Wherever a method is named below, the value is a machine-learned estimate of what it would give, not a calculation or measurement. Some random noise has been added.

As for the Au (111)/B-terminated TiB₂ (0001) (aluminium diboride type) junction incorporating a sheet density of 1.3e15 fluorine atoms per cm² (remark: not checked against measurements), the relaxed work of separation with estimated DFT-r2SCAN comes out at about 0.09 J m⁻².
The estimated DFT-r2SCAN value of the interface segregation energy (lowest-energy interface site minus semiconductor bulk site) for the FeGe/Ge (110) heterointerface hosting an interstitial niobium atom (remark: an idealized interface) is about -3.9 eV.
For a pair made of Cl substituting for O and Zn substituting for Zr in monoclinic ZrO$_{2}$, the E$_{b}$ (neutral pair from neutral constituents, positive means attraction) at the estimated DFT-HSE06 level of theory is 5.3 eV.
Based on estimated DFT-r2SCAN, the bulk-to-interface segregation energy for one silicon atom in place of a host Ge atom in the interfacial region of ZrSi₂ (C49)/Ge (110) (remark: an idealized interface) is estimated at -0.46 eV.
Entry for a substitutional Si impurity at the Sb site neighboring an Ag interstitial defect in zincblende GaSb (F-43m): estimated DFT-HSE06 binding energy (positive if they attract) (between neutral defects) = about 0.41 eV.
Within the estimated DFT-HSE06 approximation, the total binding energy (fully separated minus clustered, neutral charge states throughout) for a complex of one vacancy and one Sb and two In on adjoining lattice sites in diamond cubic Si takes the value about 5.0 eV.
For the interface segregation energy (referenced to the dopant inside the semiconductor, negative if the best interface site attracts it) of the Ti₂AlN (MAX phase)/Si (110) interface with indium substituting for Si (remark: an idealized interface), estimated DFT-r2SCAN yields about -1.3 eV.
The estimated DFT-HSE06 complex binding energy for neutral pair from neutral constituents (energy released on pairing) for interstitial Na neighboring a Ge-on-Zr substitution (Naᵢ–Ge_Zr) in zircon (ZrSiO₄) is about 1.40 eV.
Applied to the Sc interstitial paired with substitutional Ba on the Hf site (Sc_i–Ba_Hf) in HfO2 (Pca21, no. 29), estimated DFT-HSE06 gives the binding energy (positive if they attract) (between neutral defects) as about 6.2 eV.
In the estimated DFT-HSE06 description of B in an interstitial position next to Li in an interstitial position in 2H-MoS2, the binding energy of the complex for neutral defects (positive if bound) is 1.3 eV.
